Estimated by a model fitted to DFT

Task: estimate the ML-predicted r2SCAN+rVV10 result for P63mc CdSe(11-20) on R-3 BaSnF6(10-10).
Answer: work of separation W<sub>sep</sub> 0.4 J/m²

Q: What does ML-predicted r2SCAN+rVV10 give for Hf<sub>2</sub>S(0001) (P6<sub>3</sub>/mmc) grown on NaScO<sub>2</sub>(10-11) (R-3m) (remark: this method failed a lab check: work of separation)?
A: The work of separation W<sub>sep</sub> is 1.8 J/m².

Q: What does ML-predicted r2SCAN+rVV10 give for NdHg(100) (Pm-3m) grown on YSi(111) (Cmcm)?
A: The work of separation W<sub>sep</sub> is 1.9 J/m².

Task: estimate the ML-predicted r2SCAN+rVV10 result for Cmmm Ta5B6(010) on Pm-3m LaPb3(100).
Answer: work of separation W<sub>sep</sub> 2.8 J/m²

Task: estimate the ML-predicted r2SCAN+rVV10 result for PtSe<sub>2</sub>(0001) (P-3m1) grown on ZnS(111)B (F-43m) (remark: this method failed a lab check: work of separation).
Answer: work of separation W<sub>sep</sub> 0.4 J/m²

Task: estimate the ML-predicted r2SCAN+rVV10 result for Ti<sub>3</sub>O(10-11) (P-31c) grown on Ta<sub>2</sub>C(0001) (P-3m1).
Answer: work of separation W<sub>sep</sub> 4.3 J/m²

Q: What does ML-predicted r2SCAN+rVV10 give for NbB(010) (Cmcm) grown on GaAs(110) (F-43m) (remark: this method failed a lab check: work of separation)?
A: The work of separation W<sub>sep</sub> is 2.9 J/m².

Q: What does ML-predicted r2SCAN+rVV10 give for Zr<sub>9</sub>S<sub>2</sub>(101) (I4<sub>1</sub>/amd) grown on LiPb(11-20) (R-3m)?
A: The work of separation W<sub>sep</sub> is 2.1 J/m².

Q: What does ML-predicted r2SCAN+rVV10 give for Cu<sub>2</sub>GeTe<sub>3</sub>(010) (Imm2) grown on Zr(0001) (P6<sub>3</sub>/mmc)?
A: The work of separation W<sub>sep</sub> is 2.4 J/m².

Q: What does ML-predicted r2SCAN+rVV10 give for Re(10-11) (P6<sub>3</sub>/mmc) grown on ErMg(110) (Pm-3m)?
A: The work of separation W<sub>sep</sub> is 3.7 J/m².

Q: What does ML-predicted r2SCAN+rVV10 give for HfSi(210) (Pnma) grown on Ru<sub>5</sub>Si<sub>3</sub>(010) (Pbam)?
A: The work of separation W<sub>sep</sub> is 3.5 J/m².

Task: estimate the ML-predicted r2SCAN+rVV10 result for Ru<sub>7</sub>B<sub>3</sub>(0001) (P6<sub>3</sub>mc) grown on Cs<sub>2</sub>SnCl<sub>6</sub>(111) (Fm-3m) (remark: this method failed a lab check: work of separation).
Answer: work of separation W<sub>sep</sub> 1.4 J/m²

Q: What does ML-predicted r2SCAN+rVV10 give for RhTe(10-10) (P6<sub>3</sub>/mmc) grown on MnGa(001) (P4/mmm)?
A: The work of separation W<sub>sep</sub> is 2.8 J/m².

Q: What does ML-predicted r2SCAN+rVV10 give for Co<sub>2</sub>Al<sub>9</sub>(001) (P2<sub>1</sub>/c) grown on BiOI(001) (P4/nmm) (remark: this method failed a lab check: work of separation)?
A: The work of separation W<sub>sep</sub> is 0.4 J/m².

Task: estimate the ML-predicted r2SCAN+rVV10 result for PrHg(110) (Pm-3m) grown on Cr<sub>3</sub>C(011) (Pnma).
Answer: work of separation W<sub>sep</sub> 3.1 J/m²

Task: estimate the ML-predicted r2SCAN+rVV10 result for ScSi(001) (Cmcm) grown on Au(100) (Fm-3m).
Answer: work of separation W<sub>sep</sub> 2.9 J/m²

Q: What does ML-predicted r2SCAN+rVV10 give for a film of V(110) on SnO<sub>2</sub>(110) (remark: this method failed a lab check: a work of adhesion's change between two substrates)?
A: The work of separation W<sub>sep</sub> is 4.6 J/m².

Task: estimate the ML-predicted r2SCAN+rVV10 result for Ta<sub>2</sub>B(101) (I4/mcm) grown on Cu<sub>3</sub>Au(100) (Pm-3m).
Answer: work of separation W<sub>sep</sub> 4.1 J/m²

Q: What does ML-predicted r2SCAN+rVV10 give for Pnma PdSi(101) on Pmmn RuB2(001)?
A: The work of separation W<sub>sep</sub> is 3.2 J/m².

Q: What does ML-predicted r2SCAN+rVV10 give for CdSe(0001)A (P6<sub>3</sub>mc) grown on Al<sub>5</sub>C<sub>3</sub>N(0001) (P6<sub>3</sub>/mmc)?
A: The work of separation W<sub>sep</sub> is 0.4 J/m².

Task: estimate the ML-predicted r2SCAN+rVV10 result for Sc<sub>2</sub>C(0001) (P-3m1) grown on AlGa<sub>3</sub>N<sub>4</sub>(010) (Cm) [wurtzite (11-20)] (remark: this method failed a lab check: work of separation).
Answer: work of separation W<sub>sep</sub> 3.1 J/m²

Q: What does ML-predicted r2SCAN+rVV10 give for Fm-3m K2Te(110) on Pnma SrSnO3(001)?
A: The work of separation W<sub>sep</sub> is 0.8 J/m².

Task: estimate the ML-predicted r2SCAN+rVV10 result for Al(110) (Fm-3m) grown on LaCu<sub>2</sub>(10-11) (P6/mmm).
Answer: work of separation W<sub>sep</sub> 2.5 J/m²

Task: estimate the ML-predicted r2SCAN+rVV10 result for HgIn(10-14) (R-3m) grown on CaAgAs(0001) (P-62m) (remark: this method failed a lab check: work of separation).
Answer: work of separation W<sub>sep</sub> 1.2 J/m²

Task: estimate the ML-predicted r2SCAN+rVV10 result for Cu<sub>3</sub>Au(110) (Pm-3m) grown on W(110) (Pm-3n).
Answer: work of separation W<sub>sep</sub> 4.7 J/m²

Q: What does ML-predicted r2SCAN+rVV10 give for Co(0001) (P6<sub>3</sub>/mmc) grown on NiSb<sub>2</sub>(010) (Pnnm)?
A: The work of separation W<sub>sep</sub> is 2 J/m².

Q: What does ML-predicted r2SCAN+rVV10 give for Ni<sub>3</sub>Ge(110) (Pm-3m) grown on ZrO<sub>2</sub>(110) (Fm-3m) (remark: this method failed a lab check: work of separation)?
A: The work of separation W<sub>sep</sub> is 2.9 J/m².

Q: What does ML-predicted r2SCAN+rVV10 give for P-3m1 Ni2In3(10-10) on I41/amd YSi2(001)?
A: The work of separation W<sub>sep</sub> is 2.4 J/m².

Q: What does ML-predicted r2SCAN+rVV10 give for R3m NiS(11-20) on I4/mcm Hf2Si(101)?
A: The work of separation W<sub>sep</sub> is 3 J/m².

Q: What does ML-predicted r2SCAN+rVV10 give for Nb<sub>5</sub>Si<sub>3</sub>(100) (I4/mcm) grown on CsCuO(100) (Cmcm) (remark: this method failed a lab check: work of separation)?
A: The work of separation W<sub>sep</sub> is 1.8 J/m².

Task: estimate the ML-predicted r2SCAN+rVV10 result for Fddd TiGe2(111) on Cmc21 MoP2(021).
Answer: work of separation W<sub>sep</sub> 2.2 J/m²

Q: What does ML-predicted r2SCAN+rVV10 give for NdTe(100) (Fm-3m) grown on LuN(100) (Fm-3m) (remark: this method failed a lab check: work of separation)?
A: The work of separation W<sub>sep</sub> is 0.7 J/m².